{"formula": "Ge34Si12Te20Se34 glass (at.%)", "xc": "ML-r2SCAN+D3", "remark": "a learned potential made the glass", "estimated gap without tail states [eV]": 1.37}
{"formula": "K6Ta2Hg3Ge3Se16", "sg": "I-42m", "xc": "ML-HSE06", "estimated band gap [eV]": 2.15}
{"formula": "Ca12Mg3ZnAs6O7", "sg": "I4/mmm", "case": "neutral O vacancy, O-rich", "xc": "ML-r2SCAN+rVV10", "formation energy [eV]": 7.06}
{"formula": "GaBTe3", "sg": "R-3c", "xc": "ML-r2SCAN", "static dielectric constant": 21.8}
{"formula": "In15Ge30Se38S17 glass (at.%)", "xc": "ML-r2SCAN+rVV10", "remark": "a learned potential made the glass", "density [g/cm³]": 4.74}
{"formula": "BaIr2Si2", "sg": "P4/nmm", "xc": "ML-r2SCAN", "bulk modulus [GPa]": 123}
{"formula": "monoclinic La15ZnCo3Cu5Ag3", "sg": "Pm", "case": "(111)-oriented surface", "xc": "ML-r2SCAN", "surface energy [J/m2]": 0.82}
{"formula": "cubic Hf4Rh3N", "sg": "Pm-3m", "xc": "ML-PBEsol + spin-orbit coupling", "resistivity at 300 K [μΩ cm]": 43.0}
{"formula": "hexagonal MgB2", "sg": "P6/mmm", "case": "neutral Vac_B, B-rich regime", "xc": "ML-r2SCAN", "formation energy [eV]": 2.14}
{"formula": "Cr(110) deposited on BaF2(111)", "xc": "ML-r2SCAN+rVV10 with HSE06 band edges", "electron barrier [eV]": 2.44}
{"formula": "normal spinel NiAl2O4", "xc": "ML-r2SCAN", "mean lattice thermal conductivity with one isotope of each element at 300 K by the Boltzmann equation in r2SCAN [W/(m K)]": 26.2}
{"formula": "Ba2PdHfO6", "sg": "Fm-3m", "xc": "ML-r2SCAN+rVV10", "hole mass [m_e]": 3.13}
{"formula": "a-Sn0.9Si0.1O1.22N0.52 on top of GaN", "xc": "ML-r2SCAN with hybrid band edges", "remark": "a learned potential made the glass; this method failed a lab check", "electron barrier [eV]": -0.55}
{"formula": "Sc2FeZn3", "sg": "R-3m", "case": "(10-14) surface", "xc": "ML-r2SCAN", "surface energy [J/m2]": 1.60}
{"formula": "V3Sn/4H-SiC(000-1) Schottky junction", "xc": "ML-r2SCAN", "interface energy [J/m²]": 1.53}
{"formula": "tetragonal ZrSiSe", "sg": "I4/mmm", "xc": "ML-r2SCAN+rVV10", "formation energy [eV/atom]": -1.18}